compound; symmetry; case; theory; remark; result
Pt6SnBi; P4/mmm, tetragonal; -; ML-r2SCAN; -; shear modulus of elasticity 35.2 GPa
TaVB2(111) surface; Amm2, orthorhombic; -; ML-RPBE; -; CO adsorption energy (RPBE) -1.61 eV
YPt3/InAlAs2(001) Schottky junction; -; -; ML-r2SCAN; -; interface energy E_int 0.26 J m⁻²
cubic SmRh(111) covered by hexagonal Mg(0001); -; -; ML-r2SCAN+rVV10; this method failed a lab check; W_sep 2.46 J m⁻²
monoclinic K3Co(CN)6(11-1) surface; -; -; ML-r2SCAN; -; surface energy 0.22 J m⁻²
Mg3Cu2Sn; P4/mmm; -; ML-r2SCAN; -; intraband plasma frequency 7.82 eV
orthorhombic SrTa2O6(101) covered by cubic CsBr(100); -; -; ML-r2SCAN+rVV10; this method failed a lab check; W_sep 0.60 J m⁻²
tetragonal HgI2(001) covered by tetragonal PdHg(110); -; -; ML-r2SCAN+rVV10; this method failed a lab check; W_sep 0.52 J m⁻²
SrZnP2; Pnma, orthorhombic; pair of P_Zn and Zn_P antisite defects, charge: 0; ML-r2SCAN; -; antisite pair formation energy (nearby sites) 2.38 eV
HfCd2SnF8; P-1, triclinic; -; ML-r2SCAN; -; me* 0.77 mₑ
La2MnHfO6; Pnma, orthorhombic; -; ML-r2SCAN; -; mh* 8.4 mₑ
cubic Si(100) covered by hexagonal AlN(10-10), fit 2; -; -; ML-r2SCAN+rVV10; this method failed a lab check; W_sep 2.12 J m⁻²
CdAlAsTe; R3m, rhombohedral; missing arsenic atom; ML-DD-RSH-CAM; further charges may be stable; (0/−1) charge transition level above the VBM 1.04 eV
amorphous Ge–Sb–Se–S (14 at.% Ge, 13 at.% Sb, 51 at.% Se and 22 at.% S); -; -; ML-r2SCAN+D3; a learned potential made the glass; formation energy per atom -0.14 eV per atom
C10H10Br2O6; Cc, monoclinic; -; ML-r2SCAN+rVV10; -; me* 6.0 mₑ
B; Fd-3m, cubic; sodium in an interstitial position; ML-r2SCAN with HSE06 band edges; further charges may be stable; (+1/0) charge transition level above the VBM 2.59 eV